According to ML-HSE06, HgZnAsCl (space group R-3) has a predicted band-gap energy of 2.02 eV.